A machine-learned model estimated all of the following values to approximate the stated functional; they are not calculations or measurements. Some random noise has been added.

If ML-r2SCAN is used for an interface holding 13.6 atoms/nm² of carbon between Ag(001) and HfGeO4(001) (remark: not checked against measurements), the resulting work of separation is about 0.1 J m⁻².
Our ML-r2SCAN+rVV10 estimate of the relaxed separation work (lower of the values for leaving the impurity on the film or on the substrate) for the Al(001)/B-ended AlB2(0001) interface with nitrogen at a coverage of 1.09 ML (remark: this method has passed no lab check, and failed one on pairs that react) is 0.3 J m⁻².
For a system consisting of BaF2(111) covered first with 7.6 atoms/nm² of hydrogen and then with Ni(111) (remark: this method failed a lab check: a work of adhesion's change between two substrates), the ML-r2SCAN+rVV10 relaxed film-substrate work of separation is 0.5 J m⁻².
The ML-r2SCAN+rVV10 functional places the relaxed separation work (lower of the values for leaving the impurity on the film or on the substrate) for a film of Al(001) on rutile-type TiO2(110) with nitrogen impurities at 1.4e15 cm⁻² at the interface (remark: this method failed a lab check: a work of adhesion's change between two substrates) at 1.76 J m⁻².
In this work, the relaxed interfacial work of separation for Sr(111) bonded to W-ended WC(0001) with titanium at a coverage of 1.43 ML in between (remark: this method has passed no lab check, and failed one on pairs that react) at the ML-r2SCAN+rVV10 level is about 1.7 J m⁻².
Going by ML-r2SCAN+rVV10, the separation energy per unit area (after relaxation, impurity kept on the side that minimizes the energy) for the Os(0001)/ReB2(11-20) junction incorporating 10.7 atoms/nm² of boron (remark: this method has passed no lab check, and failed one on pairs that react) should be about 5.1 J m⁻².
This section concerns the Re(0001)/MoO2(010) stack with sulfur at a coverage of 0.38 ML between the layers (remark: this method has passed no lab check, and failed one on pairs that react), whose relaxed separation work (lower of the values for leaving the impurity on the film or on the substrate) in ML-r2SCAN+rVV10 is 0.40 J m⁻².
Here the work of adhesion (energy per area to part the interface into relaxed surfaces, leaving the impurity where the energy is lower) for a film of AgMg(110) on Si-ended Ti3SiC2(0001) with boron impurities at 6.7e14 cm⁻² at the interface (remark: not checked against measurements) is given by ML-r2SCAN as 1.4 J m⁻².
Q: What is the ML-r2SCAN+rVV10 relaxed film-substrate work of separation for the Ag(111)-on-Ti-ended Ti5Si3(10-11) interface carrying 1/2 ML of sulfur (remark: this method has passed no lab check, and failed one on pairs that react)? A: 0.82 J m⁻².
ML-r2SCAN+rVV10 predicts the interfacial work of separation (both surfaces relaxed, impurity retained by the one that binds it more strongly) for Bi(0001) on RuB2(110) with chlorine at a dose of 1.3e15 cm^-2 between them (remark: this method has passed no lab check, and failed one on pairs that react) to be 1.2 J m⁻².
Note that the ML-r2SCAN+rVV10 work of separation after relaxation for the Cu(111)/VB(101) interface with 1.2e15 oxygen atoms per square centimetre (remark: this method has passed no lab check, and failed one on pairs that react) is 0.82 J m⁻².
The film-substrate work of separation (including relaxation, with the impurity remaining on the surface where it is more stable) that ML-r2SCAN assigns to a film of Ag(111) on N-ended Ta2N(11-21) with hydrogen at 0.60 monolayer coverage at the interface (remark: not checked against measurements) is about 0.87 J m⁻².
What does ML-r2SCAN+rVV10 give for the relaxed separation energy per unit area of a layer of TiN(001) on a substrate of CoSi(001) with silicon at 0.11 monolayer coverage sandwiched between them (remark: this method has passed no lab check, and failed one on pairs that react)? 1.6 J m⁻².
